Estimates, from a fitted model

ML-estimated bandgap [eV]:
SrAg2SnSe4, 1.23
Rb3Ta2InS11, 2.23
TlCaF3, 5.49
Li3GaFe2As4O16, 2.55
Cs2In2Se5, 2.19
RbPbI1.71Br1.29, 2.22
Zn1.9Fe0.1Te3O8, 3.30
Rb2KLuBr6, 5.54
Zn0.98Cu0.02O, 3.22
NaInPbS4, 1.99
InSnPS, 0.88
SrFeOBr, 2.15
SrZnSnTe4, 0.89
ordered Li1.5Na0.5TeO4, 4.02
Fe2.23Cu0.75O4, 1.78
Si0.2Sn0.8Cl2, 3.74
SrMgZnN2, 2.17
Ba2Ca2Rh4O10, 1.40
Sr2NiCu2(TeO)2, 1.14
strontium diselenite, 4.23
Be0.21Zn0.79O, 3.91
CsK0.08Na1.92Sb, 0.81
NdV2BiO7.9Se0.1, 2.62
MgSnSb2, 0.69
Ba2HoAsS5, 2.43
Tl0.015Cu0.485GePb1.75S4, 1.57
Al3GdFe0.2B3.8O12, 4.67
Si0.03Ge0.97O2, 4.91
TbTaGeS6, 1.65
Al0.1Ga0.9FeO3 (#167), 2.34
InSb4S8, 1.62
Ti3Bi3.85In0.15O12, 3.53